ML-DFT (r2SCAN) predicts that Zn$_{2}$Co$_{3}$Re$_{4}$Os$_{2}$Ru (I4/mmm, #139) has a predicted VBM–CBM gap of 0.0 eV. ML-r2SCANh predicts that Mg$_{2}$As$_{2}$O$_{7}$ (magnesium diarsenate) (C2/m, #12) (remark: without LO-TO splitting) has a highest-frequency Γ mode without LO–TO splitting of 1016 cm^-1. ML-r2SCAN+rVV10 gives a-AlMgSiO$_{x}$ (Al:Mg:Si = 52:38:10) (remark: a learned potential made the glass) a ρ of 3.0 g/cm^3. ML-DFT (r2SCAN) gives Ca$_{3}$Y$_{3}$Sc$_{2}$TiAu$_{3}$ (I4/mmm, #139) a predicted VBM–CBM gap of 0.0 eV. ML-r2SCAN+rVV10 predicts that In(101)/SnO2-terminated BaSnO$_{3}$(001) (remark: this method failed a lab check) has a separation work of 1.2 J/m2. ML-hybrid DFT (HSE06) gives Gd$_{10}$C$_{4}$Cl$_{17}$ (P-1, #2) a predicted VBM–CBM gap of 0.9 eV. ML-DFT (r2SCAN) predicts that RbScS$_{2}$ (P6$_{3}$/mmc, #194) has an ion-clamped dielectric constant of 5.1. ML-r2SCAN+rVV10 gives 2L-HfSe$_{3}$ (remark: this method failed a lab check) a work of adhesion (W$_{ad}$) of 0.34 J/m2.